Surrogate-model predictions

{"formula": "β-Ga2O3", "case": "complex of P on the O sublattice and the O-on-Ga substitution at nearest-neighbour separation", "xc": "estimated HSE06", "binding energy when E_F lies at the conduction band's bottom [eV]": 2.06}
{"formula": "diamond cubic Si", "sg": "Fd-3m", "case": "single Cr interstitial immediately neighbouring the H_i defect", "xc": "ML-HSE06", "pair binding energy for a Fermi level at the conduction band's bottom [eV]": 1.61}
{"formula": "alpha-quartz SiO2", "sg": "P3221", "case": "nearest-neighbour pair of the Sn-on-Si substitution and Ga at a site normally held by Si", "xc": "ML-predicted HSE06", "binding energy for E_F pinned at the valence band's top [eV]": 0.17}
{"formula": "corundum (Al2O3)", "case": "yttrium in place of one aluminum atom paired with a Li_i interstitial", "xc": "surrogate HSE06", "binding energy associated with Y_Al(0) + Li_i(-1) → Y_Al–Li_i(-1) [eV]": 0.96}